ML estimates for possibly hypothetical materials (not simulated directly).

When non-crystalline (TiO<sub>2</sub>)<sub>0.713</sub>(Ga<sub>2</sub>O<sub>3</sub>)<sub>0.17</sub>(PbO)<sub>0.117</sub> is calculated with ML-r2SCAN with HSE06's shift (remark: a learned potential made the glass; this method failed a lab check), the predicted Tauc gap is 3.95 eV.
We ran ML-r2SCAN meta-GGA on a neutral missing N atom in Ti<sub>6</sub>Ga<sub>3</sub>N<sub>2</sub> (P6<sub>3</sub>/mcm) (N-rich) and found that its E<sub>f</sub> is 4.59 eV.
We ran ML-r2SCAN+rVV10 with HSE06 band edges on P2<sub>1</sub>/m HfTe<sub>3</sub> (001)/P6<sub>3</sub>mc GaN (11-20) (remark: this method failed a lab check) and found that its Φ<sub>Bn</sub> is 2.06 eV.
When the YPd<sub>3</sub>/In<sub>2</sub>AsP (110) metal-semiconductor junction is calculated with ML-r2SCAN meta-GGA, the interfacial energy γ is 0.18 J/m^2.
When v<sub>Ba</sub> migration in BaLu<sub>2</sub>(SeO<sub>3</sub>)<sub>4</sub> (P-1) (ion charge: 2, path: the easiest) is calculated with ML-r2SCAN on a learned potential's paths, the migration barrier is 1.00 eV.
When ZnPtSi (10-11) (P-62m) is calculated with ML-r2SCAN meta-GGA, the E<sub>surf</sub> is 1.02 J/m^2.
We ran ML-r2SCANh on Zn<sub>6</sub>ZrO<sub>8</sub> (Fm-3m) (remark: without LO-TO splitting) and found that its highest-frequency Γ mode without LO–TO splitting is 636 cm-1.
We ran ML-HSE06 hybrid DFT on Se2NiGaS4 (I-42m) and found that its predicted band gap is 0.24 eV.